| compound | functional | remark | E_c − E_F at the interface [eV] |
|---|---|---|---|
| ZnSe(110) covered by Pr(0001) | ML-r²SCAN+rVV10 with HSE06 band edges | this method failed a lab check; 4f levels left out | 0.5 |
| Cu2ZnSiTe4(001) covered by TiSi2(010) (Fddd) | ML-r²SCAN+rVV10 with HSE06 band edges | this method failed a lab check | 0.4 |
| La2Si2O7(001) covered by HfTe2(0001), fit 2 | ML-r²SCAN+rVV10 with HSE06 band edges | this method failed a lab check | 4.2 |
| MgO(100) covered by NbB(111) | ML-r²SCAN+rVV10 with HSE06 band edges | this method failed a lab check | 3.0 |
| Fm-3m Ag(111) on P42/mnm FeF2(110) | ML-r²SCAN+rVV10 with HSE06 band edges | this method failed a lab check | 2.1 |
| P63/mmc TaS2(0001) on Pmc21 ScAlN2(010) [wurtzite (10-10)] | ML-r²SCAN+rVV10 with HSE06 band edges | this method failed a lab check | 3.4 |
| P21/m MoTe2(001) on P-3m1 Hf2N2S(01-11), fit 3 | ML-r²SCAN+rVV10 with HSE06 band edges | this method failed a lab check | 1.1 |
| Pm-3m YMg(100) on I4/mmm Ca4As2O(001) | ML-r²SCAN+rVV10 with HSE06 band edges | this method failed a lab check | 0.0 |